Estimates, from a fitted model

# ML-estimated static dielectric constant; ML-estimated formation enthalpy [eV/atom]; ML-estimated volume modulus [GPa]; ML-estimated characteristic Debye temperature [K]; ML-estimated melting temperature [kelvin]
Ba2Ho0.9Y0.1NbCe0.018O6.036, 41 -3.44 145 438 2653
Sr5Nb2Sb2O15, 25 -2.86 132 456 2034
Be0.4Mg0.6O, 9 -3.11 168 942 2303
K4Si3B6O17, 5.7 -2.81 69 595 1236
TaPO4, 15 -2.78 78 399 1430
Er3Fe3Si2O13, 16 -2.95 161 498 1755
Ca4GdB3S10, 11 -1.61 51 323 1343
EuTeFeO5, 17 -2.14 84 335 1356
CsNaGe2O5, 7.1 -2.04 43.7 310 1162
selenium(IV) fluoride (SeF4), 7.0 -1.68 10.8 184 250
CaZrSiO5, 19 -3.53 118 565 1988
Tl2Mo3S12, 13 -0.45 20.3 180 828
BiSn2Zn2As5, 27 -0.13 55 229 806
BaHfGe3O9, 9 -2.60 100 393 1845
CsMgNb2BO8, 25 -2.83 101 430 1567
F-43m V4SiO8, 13 -2.70 195 612 2008
Cd4ErB3O10, 12 -2.29 124 373 1528
Ca5Eu2Ga2GeO9, 14 -2.84 103 411 1846
Mg1.84Sr0.16Se3O8, 8 -1.70 44.7 349 979
C2/c LuTa0.06Nb0.94O4, 18 -3.43 183 411 2089
K0.9Rb0.1F, 5.6 -2.94 31.2 311 1058
Sm3BiS3O4, 25 -2.59 87 287 1586
Ba1.92Ce0.04Ge2MgNd0.0384O7Pr0.0016, 9 -2.74 84 374 1772
LiNdTa2O7, 35 -3.20 118 406 1866
Ca3As0.95Sb0.05N, 26 -1.26 66 440 1836
SmZrTaO6, 30 -3.59 158 455 2365
Gd1.728Tb0.192Ru2S6.88, 18 -1.31 98 324 1565
AsO6TiYb, 17 -2.81 139 480 1816
Ta0.27Nb0.73AgO3, 270 -2.11 151 371 1481
Cd2Si, 23 0.02 63 273 854
sulfur hexachloride (SCl6), 4.5 -0.29 7.7 154 235
Rb3YVH7O9, 7.3 -1.86 28.9 284 763